Surrogate-model predictions

{"compound": "tetragonal Ba₃In₂O₆(001)/trigonal CaMg₂N₂(0001) interface", "method": "ML-estimated r²SCAN+rVV10", "work of separation [J/m²]": 1.01}
{"compound": "Pm-3m YMg(100) on P-3m1 MgCl2(0001)", "method": "ML-estimated r²SCAN+rVV10", "remark": "this method failed a lab check: work of separation", "work of separation [J/m²]": 0.28}
{"compound": "P213 CoSi(100) on Fm-3m Co(111)", "method": "ML-estimated r²SCAN+rVV10", "work of separation [J/m²]": 4.05}
{"compound": "orthorhombic ZrPtGe(001)/tetragonal CoPt(100) interface", "method": "ML-estimated r²SCAN+rVV10", "work of separation [J/m²]": 3.97}
{"compound": "rhombohedral Sb(0001)/tetragonal CoPt(100) interface", "method": "ML-estimated r²SCAN+rVV10", "work of separation [J/m²]": 2.22}
{"compound": "cubic UO₃(100)/cubic GaAs(100) interface", "method": "ML-estimated r²SCAN+rVV10", "work of separation [J/m²]": 1}
{"compound": "MgO(110) with a Ca(111) overlayer", "method": "ML-estimated r²SCAN+rVV10", "remark": "this method failed a lab check: a work of adhesion's change between two substrates", "work of separation [J/m²]": 1.75}
{"compound": "cubic BaNbO₃(100)/cubic NbO(100) interface", "method": "ML-estimated r²SCAN+rVV10", "work of separation [J/m²]": 4.92}
{"compound": "orthorhombic Ir₂Si(010)/tetragonal NbGa₃(001) interface", "method": "ML-estimated r²SCAN+rVV10", "work of separation [J/m²]": 4.32}
{"compound": "tetragonal Fe₂B(101)/tetragonal AgLaOS(001) interface", "method": "ML-estimated r²SCAN+rVV10", "remark": "this method failed a lab check: work of separation", "work of separation [J/m²]": 1.89}
{"compound": "cubic TmTl(111)/tetragonal CoSn₂(100) interface", "method": "ML-estimated r²SCAN+rVV10", "work of separation [J/m²]": 2.11}
{"compound": "Fm-3m TaN(100) on Pbam Y4C5(010)", "method": "ML-estimated r²SCAN+rVV10", "work of separation [J/m²]": 2.64}
{"compound": "Im-3m Fe(110) on P-62m CaAgAs(0001)", "method": "ML-estimated r²SCAN+rVV10", "remark": "this method failed a lab check: work of separation", "work of separation [J/m²]": 1.24}
{"compound": "orthorhombic Y₃Ge₄(001)/cubic LaNi₂(100) interface", "method": "ML-estimated r²SCAN+rVV10", "work of separation [J/m²]": 2.2}
{"compound": "orthorhombic TiSi(001)/orthorhombic BaNb₂O₆(001) interface", "method": "ML-estimated r²SCAN+rVV10", "remark": "this method failed a lab check: work of separation", "work of separation [J/m²]": 1.77}
{"compound": "orthorhombic Co₂Si(100)/hexagonal ZrTe(11-20) interface", "method": "ML-estimated r²SCAN+rVV10", "work of separation [J/m²]": 3.48}
{"compound": "tetragonal MnPt(110)/hexagonal Ti₃AlC₂(0001) interface", "method": "ML-estimated r²SCAN+rVV10", "work of separation [J/m²]": 4.35}
{"compound": "cubic Rb₂SnCl₆(100)/orthorhombic CdP₂(010) interface", "method": "ML-estimated r²SCAN+rVV10", "work of separation [J/m²]": 0.36}
{"compound": "hexagonal ScTe(10-11)/cubic RuAl(100) interface", "method": "ML-estimated r²SCAN+rVV10", "work of separation [J/m²]": 4.5}
{"compound": "orthorhombic Y₃TaO₇(110)/orthorhombic GaO₂H(100) interface", "method": "ML-estimated r²SCAN+rVV10", "work of separation [J/m²]": 1.21}
{"compound": "hexagonal Pm(0001)/orthorhombic HfSi(001) interface", "method": "ML-estimated r²SCAN+rVV10", "work of separation [J/m²]": 2.48}
{"compound": "P63/mmc Nb4AlC3(0001) on Pnma Pd3B(001)", "method": "ML-estimated r²SCAN+rVV10", "work of separation [J/m²]": 4.06}
{"compound": "Fm-3m ThP(100) on Fm-3m K2Te(110)", "method": "ML-estimated r²SCAN+rVV10", "remark": "this method failed a lab check: work of separation", "work of separation [J/m²]": 0.53}
{"compound": "cubic Au(111)/orthorhombic AuSn₄(001) interface", "method": "ML-estimated r²SCAN+rVV10", "work of separation [J/m²]": 1.46}